Estimates, from a fitted model

compound | ML-estimated resistivity [μΩ·cm]
PbBa3N 440
Sr2Ga3Ir 90
CdBa3N 230
Cu2BaAs3P 150
PtInNb2 60
RbLaFe4As4 310
NaMg3N 47
RbEuCo4P4 78
Mo0.71P0.29 100
Re2KO6 57
Cmcm CeAgSi3 71
TaGeSe 130
RhBiLu 100
TbAl2Y 68
CuYGe 76
CaCu2Te4 100